| Crystal | Symmetry | System | Method | Remark | Result |
|---|---|---|---|---|---|
| Mo3Ga on CdS(0001) | - | - | ML-r2SCAN with HSE06 band edges | this method failed a lab check | electron barrier -0.03 eV |
| monoclinic YNbO4(22-1)/rhombohedral Sb2Te2Se(0001) interface | - | - | ML-r2SCAN+rVV10 with HSE06 band edges | - | valence offset (film less substrate) -3.27 eV |
| MnO6Sr2Zr | Pmm2 | temp. 300 K | ML-r2SCAN+U | - | isotopically pure lattice thermal conductivity 4.3 W/(m K) |
| LaCu2Ga2 | I4/mmm | - | ML-r2SCAN meta-GGA | - | plasma frequency 5.31 eV |
| amorphous B52La27Al21 oxynitride with 72% N | - | - | ML-r2SCAN+rVV10 | a learned potential made the glass | Young's modulus 95 GPa |
| Cl6H14S10Sb4Sn | P-1 | - | ML-r2SCAN+rVV10 | - | hole mass 4.2 m_e |
| amorphous SiO2–HfO2 dielectric stack incorporating a layer of Nb–Th–O with cation fractions of 75% Nb and 25% Th | - | - | ML-r2SCAN meta-GGA | a learned potential made the glass; this method failed a lab check; the HfO2 is largely crystalline | threshold shift -0.201 V |
| Na2CuNp3Se6 | C2/m | - | ML-r2SCAN+rVV10 | - | hole mass 1.20 m_e |
| Ge3HgS9Zn2 | I41/amd | (100) surface, from the bulk band edges | ML-HSE06 hybrid DFT | - | ionization potential 7.09 eV |
| CCoLiO3 | P21/c | H at an interstitial site | ML-HSE06 hybrid DFT | further charges may be stable | transition level above valence band (0/-1) 2.36 eV |
| Al0.125Ga0.875As0.75Sb0.25/GaP0.875As0.125 (substrate: GaAs(001)) | - | - | ML-HSE06 + SOC | this method failed a lab check | hole barrier from the first layer into the second 0.56 eV |
| CuGdNaO3 | C2/m | (100) surface | ML-r2SCAN meta-GGA | - | adsorption energy of H2O by r2SCAN -0.81 eV |
| bilayer of VAgGa2S6 | - | - | ML-r2SCAN+rVV10 | this method failed a lab check | work of separation 0.279 J/m² |
| As32Be16Sn15Zr | P-4 | - | ML-r2SCAN meta-GGA | - | shear modulus 44.5 GPa |
| In0.5Al0.1875Ga0.3125As/In0.5Ga0.5P on MgS0.3125Se0.6875(001) | - | - | ML-HSE06 + SOC | this method failed a lab check | electron barrier from the first layer into the second 0.35 eV |
| largely disordered Hf3Ru on an amorphous ZrO2 substrate, with 4.5 O/nm² at the interface | - | - | ML-r2SCAN meta-GGA | a learned potential made the glass; this method failed a lab check | effective work function 3.56 eV |